Estimates for ideal, clean interfaces

yttrium disilicide (10-10) [P6/mmm]/iridium(111) [Fm-3m] interface by surrogate r2SCAN+rVV10 → work of separation 4.22 J/m²
film of copper(111) on sodium oxide (110) by surrogate r2SCAN+rVV10 (remark: this method failed a lab check: a work of adhesion's change between two substrates) → work of separation 1.1 J/m²